1. IrPd2Au6Cd9 (space group C2/m): ML-DFT-r2SCAN estimated VBM–CBM gap 0.00 eV
2. C4H8PdN2O6 (space group P21/c): ML-r2SCAN+rVV10 estimated VBM–CBM gap 2.46 eV
3. Sc2AsTe (space group #57): ML-DFT-PBEsol estimated VBM–CBM gap 0.00 eV
4. Sr3Ce2NpN6 (space group #12): ML-DFT-r2SCAN estimated VBM–CBM gap 0.23 eV
5. BeNbV2Sb6Au10 (space group #35): ML-r2SCAN+rVV10 estimated VBM–CBM gap 0.00 eV
6. Rb2Ga2GeP4 (space group #113): ML-DFT-r2SCAN estimated VBM–CBM gap 0.46 eV
7. Lu2ZrP2 (space group #164): ML-r2SCAN+rVV10 estimated VBM–CBM gap 0.00 eV
8. Sm2O2Se (space group #164): ML-DFT-r2SCAN (remark: 4f levels left out) estimated VBM–CBM gap 2.54 eV